Estimated by a model fitted to DFT

[ML-r2SCAN] WSe2, In(i) in the +3 charge state, bulk 2H: long-range migration barrier = 1.45 eV
[ML-estimated HSE06] alpha-quartz SiO2 [P3221], C on the Si sublattice in the first coordination shell of an extra Be atom between lattice sites (remark: shallow levels aren't counted): transition level above valence band (0/-2) = 7.31 eV
[ML-HSE06] monoclinic HfO2 [P21/c], nearest-neighbour configuration of Cr at an interstitial site and the W-on-Hf substitution: energy gain upon W_Hf(0) + Cr_i(0) → W_Hf–Cr_i(0) = 0.62 eV
[estimated HSE06] TiO2 [I41/amd], Cl hopping via vacancies, anatase, on O's site, paired with a vacancy of O, charge +1: kinetic barrier to long-range diffusion = 2.81 eV
[estimated HSE06] rutile SnO2 [P42/mnm], vacant O site in the first coordination shell of Sc occupying one Sn site: binding energy with the Fermi level at the conduction band's bottom = 0.43 eV
[ML-estimated HSE06] monoclinic ZrO2, 1NN complex of interstitial K with S substituting for O: complex binding energy, S_O(0) + K_i(+1) → S_O–K_i(+1) = 0.19 eV
[ML-predicted HSE06] cubic BN, nearest-neighbor pair of sulfur substituting for nitrogen and iron substituting for boron (remark: shallow levels aren't counted): 0/-1 ionization level above the VBM = 5.74 eV
[ML-estimated HSE06] α-Al2O3, Cl on O's site next to interstitial Ni: fixed-charge binding energy (q = +3) = -0.57 eV
[estimated HSE06] 3C-SiC, S replacing a C atom next to Zn substituting for C (remark: shallow levels aren't counted): transition level above valence band (+1/0) = 0.87 eV
[ML-estimated HSE06] zinc-blende GaSb, single S atom replacing Sb and an empty Ga lattice site side by side: complex binding energy with E_F at the conduction band's bottom = 1.19 eV
[estimated HSE06] HfZrO4 [Pc], P_O-W_Hf complex, an ordered alloy: binding energy associated with P_O(-1) + W_Hf(+2) → P_O–W_Hf(+1) = 1.73 eV
[ML-predicted HSE06] wurtzite GaN [P63mc], Mg on Ga's site next to Na on Ga's site: binding energy for E_F pinned at the valence band's top = 0.82 eV
[ML-estimated r2SCAN] cuprite Cu2O, B_int [+3]: activation energy for migration = 1 eV
[ML-estimated r2SCAN] BAs, Au on interstitial sites carrying total charge -1, zinc-blende: migration barrier = 1.42 eV
[ML-predicted HSE06] bixbyite In2O3, one Zn atom in place of a host In atom paired with an extra Cu atom between lattice sites at nearest-neighbour distance (remark: shallow levels aren't counted): thermodynamic charge transition level (+1/0) from the valence band = 2.04 eV
[ML-estimated r2SCAN] GaP, diffusing Be interstitials carrying total charge +2, zinc-blende: long-range migration barrier = 0.75 eV